crystal, space group, theory, ΔE_f [eV per atom]
monoclinic BeCdMg2Te4, Cm, ML-r2SCAN+rVV10, -0.7
Na7Ge3Se7, P-1, ML-r2SCAN+rVV10, -1.0
orthorhombic HfV3SrSe4, Cmc21, ML-r²SCAN, -1.2
orthorhombic C2H7NaO4S2, Pna21, ML-r2SCAN+rVV10, -0.7
cubic Ni3NbSrNa3O12, Im-3, ML-r²SCAN, -1.7
rhombohedral Sn4Pt5N6, R-3m, ML-r²SCAN, 0.0
Ba3O(CO4), I4/mcm, ML-r²SCAN, -2.7
Pd6PtSi, P-6m2, ML-r²SCAN, -0.2